## Ba2SrS3 (space group P-3m1)
ML-r2SCAN results
bulk modulus: 46.6 GPa

## Al2BaSe4 (space group Fddd), interstitial Se (Se(i)), under the most favorable growth conditions for the defect
ML-r2SCAN+rVV10 with HSE06 band edges results
remark: further charges may be stable
formation energy with Fermi level in mid gap: 0.79 eV

## GaN channel with an a-Zr0.8Ti0.2O1.71N0.19 dielectric
ML-r2SCAN with hybrid band edges results
remark: a learned potential made the glass; this method failed a lab check
electron barrier: 0.84 eV

## N3Ir8 (space group C2/m)
ML-r2SCAN results
phonon-limited resistivity at 300 K: 21.3 μΩ cm

## Pd3Fe (space group Cmmm)
ML-r2SCAN results
plasma frequency: 6.17 eV

## Ti9Ni2Ba (space group P6/mmm)
ML-r2SCAN results
plasma frequency: 2.02 eV

## C24H22Na2O12P4 (space group P-1), H vacancy, in the growth that favours it most
ML-r2SCAN with HSE06 band edges results
remark: further charges may be stable
formation energy with Fermi level in mid gap: 1.71 eV

## melt-quenched amorphous Zr-Ge-O (cation ratio Zr:Ge = 79:21)
ML-r2SCAN+rVV10 results
remark: a learned potential made the glass
formation energy: -3.26 eV/atom